At the ML-hybrid DFT (HSE06) level, Ag18Ba3Rb2 (R-3m) shows a predicted Eg of 0.00 eV.
According to ML-hybrid DFT (HSE06), As3Cu6Ge5Se19 (Pnma) has a predicted Eg of 0.00 eV.
According to ML-hybrid DFT (HSE06), Mg2Na2S6U (C2/m) has a predicted Eg of 2.32 eV.
According to ML-GW (G0W0 from r²SCAN), K2NbSb2Y (Pmn21) has a predicted Eg of 0.73 eV.
At the ML-hybrid DFT (HSE06) level, Zn5TeSe4 (P-1) shows a predicted Eg of 2.09 eV.
According to ML-hybrid DFT (HSE06), CdCl6Cs2Ge (Fm-3m) has a predicted Eg of 2.48 eV.
According to ML-hybrid DFT (HSE06), Cr12H24MnN10O10 (P-1) has a predicted Eg of 2.12 eV.
According to ML-hybrid DFT (HSE06), Ag4Al7CaLa2 (Immm) has a predicted Eg of 0.00 eV.